Task: estimate the ML-r2SCAN result for amorphous Al49La32Si14Ta5 oxide (remark: a learned potential made the glass).
Answer: formation energy E<sub>f</sub> -3.32 eV/atom

Q: What does ML-r2SCAN give for NaPrCd2S4 in P-3m1 (at 300 K)?
A: The k<sub>L</sub> (no isotope scattering) is 2.67 W/m-K.

Q: What does ML-r2SCAN+rVV10 with HSE06 band edges give for the orthorhombic PdSi(011)/cubic ZnSe(111)B interface, coincidence cell 3 (remark: this method failed a lab check)?
A: The n-type barrier height is 0.89 eV.

Q: What does ML-r2SCAN+rVV10 with HSE06 band edges give for monolayer GaTe on NiSi2(110) (remark: this method failed a lab check)?
A: The n-type barrier height is 0.86 eV.

Q: What does ML-r2SCAN+rVV10 with HSE06 band edges give for the rhombohedral Ga<sub>2</sub>O<sub>3</sub>(0001)/cubic InAs(111)A heterointerface?
A: The hole barrier from Ga<sub>2</sub>O<sub>3</sub> into InAs is -3.16 eV.

Task: estimate the ML-r2SCAN result for AgCdSe<sub>3</sub> in C2/c, No. 15.
Answer: E<sub>form</sub> -0.23 eV/atom

Task: estimate the ML-HSE06 result for Zn<sub>2</sub>Ge<sub>2</sub>RuO<sub>5</sub>F<sub>6</sub> in Cc, No. 9.
Answer: estimated E<sub>g</sub> 2.50 eV

Q: What does ML-r2SCAN+rVV10 give for SrThNb2O8 in Cmc21 (at 300 K)?
A: The k<sub>L</sub> (no isotope scattering) is 2.26 W/m-K.

Q: What does ML-r2SCAN+rVV10 give for amorphous Al47Si40Ge13 oxide (remark: a learned potential made the glass)?
A: The density is 2.85 g/cm3.

Task: estimate the ML-r2SCAN result for a-Hf<sub>18</sub>Al<sub>15.4</sub>Ti<sub>2.5</sub>O<sub>64.1</sub> (remark: a learned potential made the glass).
Answer: zero-frequency dielectric constant 15.2

Q: What does ML-r2SCAN give for the (001) surface of Mg2ZrPd in P4/nmm?
A: The workfunction is 3.30 eV.

Task: estimate the ML model of a dielectric-dependent hybrid with spin–orbit coupling result for a NaTaO<sub>3</sub>/SrHf<sub>0.25</sub>Ge<sub>0.75</sub>O<sub>3</sub> heterostructure on a (001) Ba<sub>0.5</sub>Sr<sub>0.5</sub>Zr<sub>0.25</sub>Hf<sub>0.75</sub>O<sub>3</sub> substrate (remark: this method failed a lab check).
Answer: electron barrier from NaTaO<sub>3</sub> into SrHf<sub>0.25</sub>Ge<sub>0.75</sub>O<sub>3</sub> 0.03 eV